Surrogate-model predictions

Formula, Symmetry, Case, Functional, Remark, Result
bixbyite indium(III) oxide, Ia-3, Be-Be pair (Be_In–Be_In), ML-predicted HSE06 hybrid DFT, shallow levels aren't counted, transition level above valence band (-1/-2) 1.81 eV
4H-SiC, P63mc, P on Si's site next to Sn on C's site, ML-predicted HSE06 hybrid DFT, -, binding energy (positive if they attract) (P_Si(+1) + Sn_C(+1) → P_Si–Sn_C(+2)) 0.05 eV
α-Al2O3, R-3c, La on Al's site next to interstitial K, ML-HSE06 hybrid DFT, -, binding energy (positive if they attract) (La_Al(0) + K_i(+1) → La_Al–K_i(+1)) 0.25 eV
monoclinic HfO2, P21/c, interstitial F next to interstitial K, ML-HSE06 hybrid DFT, shallow levels aren't counted, transition level above valence band (+1/0) 1.03 eV
wurtzite gallium(III) nitride, -, Ti-As pair (Ti_Ga–As_N), surrogate HSE06 hybrid DFT, -, binding energy (positive if they attract) (As_N(0) + Ti_Ga(+1) → As_N–Ti_Ga(+1)) 0.18 eV
zinc-blende GaAs, F-43m, Sn on Ga's site next to interstitial Li, ML-predicted HSE06 hybrid DFT, shallow levels aren't counted, transition level above valence band (+2/0) 1.21 eV
hexagonal lanthana, P-3m1, W-As pair (W_La–As_O), estimated HSE06 hybrid DFT, shallow levels aren't counted, transition level below conduction band (-3/-4) 0.24 eV
hafnon (hafnium orthosilicate), -, vacancy-Fe pair (V_O–Fe_Hf), ML-HSE06 hybrid DFT, shallow levels aren't counted, transition level above valence band (-2/-3) 6.78 eV
cuprite (copper(I) oxide), -, Mn-Ca pair (Mn_i–Ca_Cu), ML-HSE06 hybrid DFT, -, binding energy (positive if they attract) (Ca_Cu(+1) + Mn_i(+1) → Ca_Cu–Mn_i(+2)) -0.2 eV
germanium-I, -, O-Te pair (O_i–Te_Ge), estimated HSE06 hybrid DFT, -, binding energy (positive if they attract) (Fermi level at the conduction band's bottom) 0.11 eV
wurtzite BeO, P63mc, interstitial C next to interstitial O, ML-predicted HSE06 hybrid DFT, -, binding energy (positive if they attract) (between neutral defects) 2.86 eV
tetragonal zirconium dioxide, -, "Nb interstitial migration, q = +5", ML-predicted HSE06 hybrid DFT, -, migration barrier 2.61 eV
ordered crystalline IGZO, -, "Co interstitial migration, q = 0", surrogate r2SCAN meta-GGA, -, migration barrier 0.45 eV
β-Ga2O3, C2/m, W on Ga's site next to interstitial Cr, ML-HSE06 hybrid DFT, shallow levels aren't counted, transition level above valence band (+4/+3) 1.75 eV
garnet Y3Al5O12, -, "Ca interstitial migration, q = +2", ML-predicted r2SCAN meta-GGA, -, migration barrier 0.93 eV
beta-silicon nitride, -, K-Be pair (K_Si–Be_Si), surrogate HSE06 hybrid DFT, -, binding energy (positive if they attract) (Be_Si(-2) + K_Si(-1) → Be_Si–K_Si(-3)) 0.25 eV
C (carbon), Fd-3m, Mn-Mg pair (Mn_i–Mg_C), ML-estimated HSE06 hybrid DFT, shallow levels aren't counted, transition level below conduction band (0/-1) 1.66 eV
alpha-quartz silicon dioxide, -, F-Cr pair (F_i–Cr_i), estimated HSE06 hybrid DFT, -, binding energy (positive if they attract) (Cr_i(+2) + F_i(-1) → Cr_i–F_i(+1)) 3.08 eV
rutile SnO2, P42/mnm, As on O's site next to Sb on Sn's site, ML-predicted HSE06 hybrid DFT, -, binding energy (positive if they attract) (between neutral defects) 1.37 eV
HfZrO4 (HZO), Pc, "Sr-Lu pair (Sr_Hf–Lu_Hf), long-range-ordered alloy", ML-predicted HSE06 hybrid DFT, -, binding energy (positive if they attract) (between neutral defects) 0.48 eV
diamond cubic silicon, Fd-3m, F-Cu pair (F_i–Cu_i), ML-HSE06 hybrid DFT, shallow levels aren't counted, transition level above valence band (+2/0) 0.27 eV
molybdenite (molybdenum disulphide), P63/mmc, O-C pair (O_i–C_S), estimated HSE06 hybrid DFT, -, binding energy (positive if they attract) (C_S(0) + O_i(0) → C_S–O_i(0)) 1 eV
cubic scandia, Ia-3, Cr-Ge pair (Cr_i–Ge_Sc), ML-HSE06 hybrid DFT, shallow levels aren't counted, transition level above valence band (0/-1) 4.45 eV
Si2N2O (disilicon dinitride oxide), Cmc21, Ca-C pair (Ca_Si–C_Si), estimated HSE06 hybrid DFT, shallow levels aren't counted, transition level above valence band (-1/-2) 2.6 eV